# Surrogate-model predictions for real and hypothetical materials (not calculations)

ML-r2SCAN meta-GGA run on PdCoTiU in F-43m, #216 finished: fraction of incident sunlight absorbed by an opaque specimen = 41 %
ML-r2SCAN meta-GGA run on Ca8PdAg2In in P2/m finished: fraction of incident sunlight absorbed by an opaque specimen = 32 %
ML-r2SCAN+rVV10 run on Tl2Hf8Sb3S20 in R-3m, #166 finished: fraction of incident sunlight absorbed by an opaque specimen = 72 %
ML-r2SCAN meta-GGA run on Al6AuGa in Amm2 finished: fraction of incident sunlight absorbed by an opaque specimen = 18 %
ML-r2SCAN meta-GGA run on Sc2CO in R-3m, #166 finished: fraction of incident sunlight absorbed by an opaque specimen = 66 %
ML-r2SCAN meta-GGA run on W3Zn8Mg4 in Ibam, #72 finished: fraction of incident sunlight absorbed by an opaque specimen = 40 %
ML-r2SCAN meta-GGA run on Ti2F in P42/mnm, #136 finished: fraction of incident sunlight absorbed by an opaque specimen = 47 %
ML-r2SCAN meta-GGA run on SbOs2 in Fd-3m, #227 finished: fraction of incident sunlight absorbed by an opaque specimen = 40 %